Neural-network predictions (not first-principles results):

We ran ML-DFT-r2SCAN on the (104) surface plane of Rh2Pt9Ag (space group P4/mmm) and found that its workfunction is 5.42 eV.
When Cs2Rb3Zn2AtO8 (space group C2/c) is calculated with ML-DFT-r2SCAN, the formation energy from the elements is -1.27 eV per atom.
We ran ML-DFT-r2SCAN on La2Ni2ZnSi (space group P-6m2) and found that its bulk elastic modulus is 85 GPa.
When CaVWO6 (space group P312) is calculated with ML-r²SCAN+U and PBEsol+U, the static dielectric constant κ is 27.6.